Within ML-r2SCAN, PdRh2La8 (No. 199) is found to have an estimated band gap of 0.0 eV. Within ML-r2SCANh, Al12CaBa7GeO24 (No. 20) is found to have an estimated band gap of 2.6 eV. Within ML-HSE06, SnMgLaLi2Sb (No. 160) is found to have a formation energy of -0.8 eV/atom. WCuBa2O6 (No. 139) (at 300 K) was studied in ML-r2SCAN+U, where its isotopically pure lattice thermal conductivity equals 5 W/(m K). Ga0.38Sn0.27In0.22W0.13O1.83 glass was studied in ML-r2SCAN+rVV10 (remark: a learned potential made the glass), where its formation energy equals -1.9 eV/atom. Within ML-r2SCAN+rVV10, Zr3O (0001) [R-3c]/MgGeAs2 (001) [I-42d] (remark: this method failed a lab check) is found to have a work of separation of 3.2 J/m². Within ML-r2SCAN+rVV10, ordered Cs0.5Rb0.5I (No. 123) is found to have a mean electron effective mass of 0.3 m_e. Within ML-r2SCAN, LiGdW2O8 (lithium gadolinium tungstate) (No. 15) (remark: without LO-TO splitting) is found to have a highest zone-center phonon frequency of 923 cm-1. 1L PdSe2 in contact with Al (111) was studied in ML-r2SCAN+rVV10, where its unrelaxed work of separation equals 2.3 J/m². Within ML-r2SCAN, Mg2PdCu3 (P4/nmm) is found to have an estimated band gap of 0.0 eV. Sr3CaO4 (Imm2) was studied in ML-r2SCAN, where its mean electron effective mass equals 0.5 m_e. 1L ZrNCl in contact with ZrSiTe was studied in ML-r2SCAN+rVV10 with HSE06 band edges (remark: this method failed a lab check), where its electron barrier equals 0.3 eV.